Predictions of a model fitted to DFT

1. Ge–Si0.8Y0.2O1.9 interface: ML-r²SCAN with hybrid band edges (remark: a learned potential made the glass; this method failed a lab check) conduction band offset (barrier for electrons) 4.03 eV
2. Cs3W2Ge2O11 [P2_1/c]: ML-r²SCAN+U estimated bandgap 1.45 eV
3. La(CN2)Br [P2_1/m]: ML-r2SCAN meta-GGA E_f -1.33 eV/atom
4. Al3Re on amorphous ZrO2: ML-r2SCAN meta-GGA (remark: a learned potential made the glass) unrelaxed work of separation 2.19 J m-2
5. BaIn2Te4(100) surface [Pnma]: ML-r2SCAN meta-GGA r²SCAN adsorption energy of H 0.76 eV
6. Sc2VC2(40-1) surface [C2/c]: ML-BEEF-vdW, on RPBE's structures BEEF-vdW chlorine adsorption energy E_ads -2.89 eV
7. monolayer h-BN in contact with CoSi2(111): ML-r²SCAN+rVV10 unrelaxed work of separation W_sep 0.29 J m-2
8. CaPbO3 [I4/mcm], (100) surface: ML-RPBE N adsorption energy (RPBE) 2.01 eV
9. SnO2–ZnO–P2O5–La2O3 glass (40.5 mol% SnO2, 40.5 mol% ZnO, 12.5 mol% P2O5, 6.5 mol% La2O3): ML-r²SCAN+rVV10 (remark: a learned potential made the glass) energy of formation -2.16 eV/atom
10. hexagonal Zr(10-11) on a tetragonal NbP(103) substrate: ML-r²SCAN+rVV10 (remark: this method failed a lab check) work of interfacial separation 3.97 J m-2
11. amorphous Al48Si27Y25 oxide: ML-r2SCAN meta-GGA (remark: a learned potential made the glass) estimated bandgap energy with band tails included 4.47 eV
12. Re3B contact on AlGaN2(10-10): ML-r²SCAN with HSE06 band edges (remark: this method failed a lab check) barrier height ΦBn 1.70 eV